Surrogate-model predictions

Within ML-predicted r2SCAN+rVV10, Pm-3m Cu3Au(110) on R3c BiAlO3(11-20) (remark: this method failed a lab check: work of separation) is found to have a work of separation of 1.49 J m-2.

LaGa2(10-12) deposited on Ca4P2O(001) was studied in ML-predicted r2SCAN+rVV10 (remark: this method failed a lab check: work of separation), where its work of separation equals 1.29 J m-2.

Within ML-predicted r2SCAN+rVV10, Hf(10-11) deposited on cubic C(111) (remark: this method failed a lab check: work of separation) is found to have a work of separation of 5.75 J m-2.

SrGa4(101) deposited on BaZnF4(010) was studied in ML-predicted r2SCAN+rVV10 (remark: this method failed a lab check: work of separation), where its work of separation equals 0.88 J m-2.

I4/mmm Ba2ZrO4(001) on P4/nmm LaSF(101) was studied in ML-predicted r2SCAN+rVV10, where its work of separation equals 0.55 J m-2.

RuAl(110) on Na2O(110) (antifluorite structure) was studied in ML-predicted r2SCAN+rVV10 (remark: this method failed a lab check: a work of adhesion's change between two substrates), where its work of separation equals 1.33 J m-2.

TiGe2(010) deposited on Ag5SbS4(110) was studied in ML-predicted r2SCAN+rVV10 (remark: this method failed a lab check: work of separation), where its work of separation equals 1.17 J m-2.

Pm-3m HfRu(100) on R32 Ni3S2(10-11) was studied in ML-predicted r2SCAN+rVV10, where its work of separation equals 3.5 J m-2.

Within ML-predicted r2SCAN+rVV10, TiAl3(001) deposited on Cu2ZnGeS4(001) (remark: this method failed a lab check: work of separation) is found to have a work of separation of 2.15 J m-2.

I4/mcm CuAl2(101) on P63/mmc Mg(10-10) was studied in ML-predicted r2SCAN+rVV10, where its work of separation equals 1.76 J m-2.

Within ML-predicted r2SCAN+rVV10, P63mc MoN(10-10) on Fm-3m Rb2S(110) (remark: this method failed a lab check: work of separation) is found to have a work of separation of 0.85 J m-2.

the interface between Sr(001) and Ta-terminated Ta2N(0001) was studied in ML-predicted r2SCAN+rVV10 (remark: this method has passed no lab check, and failed one on pairs that react), where its work of separation equals 1.85 J m-2.

Fd-3m C(110) on F-43m ZnTe(110) was studied in ML-predicted r2SCAN+rVV10, where its work of separation equals 1.61 J m-2.

Within ML-predicted r2SCAN+rVV10, Os(0001) on SnO2(110) (rutile structure) (remark: this method failed a lab check: a work of adhesion's change between two substrates) is found to have a work of separation of 2.03 J m-2.

HgIn(10-14) deposited on La2O2S(0001) was studied in ML-predicted r2SCAN+rVV10 (remark: this method failed a lab check: work of separation), where its work of separation equals 0.58 J m-2.

Within ML-predicted r2SCAN+rVV10, Lu2Sn2O7(110) deposited on CdCN2(01-12) is found to have a work of separation of 1.03 J m-2.